Estimated by a model fitted to DFT

ML-r2SCAN+rVV10 predicts that P6/mmm HfB2(0001) on P6/mmm NbAu2(10-11) has a W$_{sep}$ of 4.64 J/m2.